Surrogate-model predictions for known or invented materials (not first-principles results):

crystal  space group  functional  result
BaFe2OSe2  R3  ML-HSE06  optical permittivity ε_opt 6.43
orthorhombic MoBi2O6  Pca21  ML-r²SCAN  ε_elec from r2SCAN 5.75
orthorhombic SnGe2TeSe2  Cmc21  ML-r²SCAN  ε_elec from r2SCAN 13.9
orthorhombic TaAg3Te2Se2  Cmm2  ML-r²SCAN  ε_elec from r2SCAN 5.87
monoclinic Sr2F5  C2/m  ML-r²SCAN and HSE06  optical permittivity ε_opt 2.33
trigonal Nd6O7Se2  P-3m1  ML-r²SCAN  optical permittivity ε_opt 5.10
monoclinic CrOF  P21/c  ML-HSE06  optical permittivity ε_opt 3.72
rhombohedral uranyl dichloride (UO2Cl2)  R-3m  ML-HSE06  optical permittivity ε_opt 3.39
monoclinic ZrMgNa2O4  C2  ML-r²SCAN  ε_elec from r2SCAN 3.40
rhombohedral La6TeO12  R-3  ML-r²SCAN  optical permittivity ε_opt 4.08
Ba3AgSbO6  R-3c  ML-HSE06  optical permittivity ε_opt 3.81
hexagonal cadmium dichloride (CdCl2)  P63mc  ML-HSE06  optical permittivity ε_opt 3.22
triclinic AlTi3Sc2Pr3Ba3O18  P-1  ML-r²SCAN0  optical permittivity ε_opt 4.29
orthorhombic WCu2Se2S2  Pmn21  ML-r²SCAN and r²SCAN+rVV10  optical permittivity ε_opt 7.05
orthorhombic NaHf6C2N4F21  Fmm2  ML-r²SCANh  optical permittivity ε_opt 2.32
Nd2ZnNiWO8  P-4  ML-HSE06  optical permittivity ε_opt 4.46
Rb2Tl3PuO6  C2/m  ML-HSE06  optical permittivity ε_opt 4.76
monoclinic NbAlCaO5  C2/c  ML-HSE06  optical permittivity ε_opt 3.71
orthorhombic Sn7CrO16  Cmcm  ML-r²SCAN  ε_elec from r2SCAN 4.68
monoclinic VNi15Si8O32  Cm  ML-r²SCAN+U and HSE06  optical permittivity ε_opt 3.70
tetragonal CdZnMgTe3  I-42d  ML-HSEsol  optical permittivity ε_opt 6.40
hexagonal TiY2BaO6  P63/mcm  ML-r²SCAN  optical permittivity ε_opt 3.88
triclinic MoVAlO7  P-1  ML-r²SCAN+U and HSE06  optical permittivity ε_opt 3.49
SrBi2Al2O7  R32  ML-HSE06  optical permittivity ε_opt 3.26
rhombohedral WSrCa2O6  R3  ML-HSE06  optical permittivity ε_opt 3.60
Sr2CoMoO6  P-1  ML-HSE06  optical permittivity ε_opt 4.91
monoclinic Ga2Al5As5P2  P2/c  ML-r²SCAN  optical permittivity ε_opt 8.7
monoclinic Au8SnCa3Se16  C2/c  ML-r²SCAN and HSE06  optical permittivity ε_opt 9.9
orthorhombic Au2SiTeS2  Cmc21  ML-r²SCAN  ε_elec from r2SCAN 8.1
orthorhombic WZrNiN4  Cmcm  ML-HSE06  optical permittivity ε_opt 7.87
monoclinic W2TlLuO8  P2/c  ML-r²SCAN  optical permittivity ε_opt 4.43
triclinic Cd2PO5H  P-1  ML-HSE06  optical permittivity ε_opt 3.02